Machine-learning estimates, not calculations

| Compound | Theory | Remark | Ideal work of separation [J/m2] |
|---|---|---|---|
| HfB2(11-20)/Ir3Si(001) junction | estimated r2SCAN+rVV10 | - | 5.11 |
| I4/mmm NbPd3(101) on I4/mcm Pt3Ge(101) | estimated r2SCAN+rVV10 | - | 4.65 |
| tugarinovite-type WO2(100) covered by Ce(111) | estimated r2SCAN+rVV10 | this method has passed no lab check, and failed one on pairs that react | 2.62 |
| Cr2AlC(10-10)/HfB2(0001) junction | estimated r2SCAN+rVV10 | - | 3.39 |